| compound | symmetry | case | theory | remark | result |
|---|---|---|---|---|---|
| tetragonal CdMnIn₄S₈ | P-4, no. 81 | - | ML-r2SCAN+rVV10 | - | modulus of rigidity 17 GPa |
| FeNb5O14 | P-1 | Ag on Fe's site, in the growth that favours it most | ML-r2SCAN with HSE06 band edges | further charges may be stable | defect formation energy with E_F halfway between the VBM and CBM 1.7 eV |
| tetragonal Sr₆Y₃MgGa₇Cu₃Au₉ | P-42m, no. 111 | - | ML-r2SCAN | - | modulus of rigidity 22 GPa |
| Y₃GaO₆(110) [Cmc2₁] deposited on Cu(111) [Fm-3m], coincidence cell 4 | - | - | ML-r2SCAN+rVV10 | this method failed a lab check | work of separation (WoS) 1.2 J m-2 |
| triclinic zinc citrate dihydrate | P-1, no. 2 | - | ML-r2SCAN+rVV10 | - | electron band mass 9 m0 |
| Sc6TeSe5 | C2/m | - | ML-r2SCAN | - | plasma energy ħω_p 3.2 eV |
| rhombohedral BaSn(BO₃)₂ | R-3, no. 148 | (10-14) surface plane | ML-r2SCAN | - | oxygen adsorption energy calculated with the r²SCAN functional 3.0 eV |
| monoclinic Sr₅SbP₂F | P2₁/m, no. 11 | Sr interstitial migration, ion charge: 2, path: the easiest | ML-HSE06 on a learned potential's paths | - | migration barrier 0.5 eV |
| Pb4Bi | R-3m | - | ML-r2SCAN | - | formation energy per atom 0.0 eV/atom |
| bilayer ZrSeTe | - | - | ML-r2SCAN+rVV10 | this method failed a lab check | reversible work of separation per unit interface area 0.30 J m-2 |
| hexagonal Hf₆CoSi₂ | P-62m, no. 189 | - | ML-r2SCAN | - | predicted bandgap energy 0.0 eV |
| monoclinic Cs₂ScGa₂Sb₃O₅ | C2/m, no. 12 | - | ML-HSE06 | - | predicted bandgap energy 1.1 eV |